amorphous Hf₀.₅B₀.₅O₁.₅N₀.₁₇ on silicon was studied in ML-r2SCAN with hybrid band edges (remark: a learned potential made the glass; this method failed a lab check), where its CBO (Hf₀.₅B₀.₅O₁.₅N₀.₁₇ relative to Si) equals 1.75 eV.
amorphous Sc₀.₆Zr₀.₄O₁.₇ on 4H-SiC was studied in ML-r2SCAN with hybrid band edges (remark: a learned potential made the glass; this method failed a lab check), where its CBO (Sc₀.₆Zr₀.₄O₁.₇ relative to 4H-SiC) equals 0.46 eV.